ML-HSE06 + SOC predicts that a GaSb/In0.6875Ga0.3125As0.6875Sb0.3125 heterostructure, coherently strained to (001)-oriented GaSb (remark: this method failed a lab check) has an electron barrier from the first layer into the second of -0.74 eV.

ML-r²SCAN+rVV10 gives Pnnm CaCl2(110) on Fm-3m BaO(100) (remark: this method failed a lab check) a work of separation of 0.18 J/m².

ML-HSE06 gives a missing Mn atom in rhombohedral MnAgSn2P3IO16 in R-3, No. 148 (remark: further charges may be stable) a transition level above valence band (0/-1) of 0.52 eV.

ML-r²SCAN+rVV10 predicts that non-crystalline As–Sb–Se (19 at.% As, 21 at.% Sb and 60 at.% Se) (remark: a learned potential made the glass) has a density of 4.86 g/cm³.